Approximate values from a learned model for materials that may not exist:

When interstitial selenium diffusion in CdMg2TeSe2 in Cmc21, orthorhombic (path: the easiest) is calculated with ML-HSE06 on a learned potential's paths, the migration energy is 0.49 eV.
When Sc2PTe in Fd-3m, cubic is calculated with ML-HSE06 hybrid DFT, the predicted band gap is 0.00 eV.